These calculated values have been blurred a little, so none is exact

HfZrO4 (space group Pc), one O atom in an interstitial position in the first coordination shell of the O_i defect, an ordered alloy
functional: approximate HSE06
remark: O_i–O_i(-4) may not be converged
binding energy (positive if they attract) (Fermi level at the conduction band's bottom): 0.73 eV

monoclinic HfO2, indium at a hafnium site next to a zirconium atom occupying a hafnium site
functional: approximate HSE06
equilibrium binding energy at mid-gap: -0.04 eV